Task: estimate the ML-PBEsol result for Ag2TeO2 (space group P21).
Answer: ρ(300 K) 54 μΩ cm

Task: estimate the ML-PBEsol result for tetragonal Y2ZnIn (space group No. 123).
Answer: ρ(300 K) 39.6 μΩ cm

Task: estimate the ML-PBEsol result for cubic EuInB3 (space group No. 221).
Answer: ρ(300 K) 20.3 μΩ cm

Task: estimate the ML-PBEsol result for La3InC (space group R-3m).
Answer: ρ(300 K) 148 μΩ cm

Task: estimate the ML-r2SCAN result for tetragonal La2Hf6ScV3Si16B8 (space group No. 99).
Answer: ρ(300 K) 29.3 μΩ cm

Task: estimate the ML-r2SCAN result for PuCu3B2 (space group P6/mmm).
Answer: ρ(300 K) 42.9 μΩ cm

Task: estimate the ML-r2SCAN result for orthorhombic Y3CuAg (space group No. 63).
Answer: ρ(300 K) 66 μΩ cm

Task: estimate the ML-r2SCAN result for tetragonal TlY5O4 (space group No. 87).
Answer: ρ(300 K) 58 μΩ cm

Task: estimate the ML-r2SCAN result for monoclinic HfZnGa2Fe14Cu2 (space group No. 8).
Answer: ρ(300 K) 34.0 μΩ cm

Task: estimate the ML-r2SCAN result for orthorhombic TmCu2Ge (space group No. 38).
Answer: ρ(300 K) 23.0 μΩ cm

Task: estimate the ML-PBEsol result for rhombohedral Hf2BeBN (space group No. 160).
Answer: ρ(300 K) 10.4 μΩ cm

Q: What does ML-PBEsol give for rhombohedral Ti5Pt2C3 (space group No. 166)?
A: The ρ(300 K) is 39.1 μΩ cm.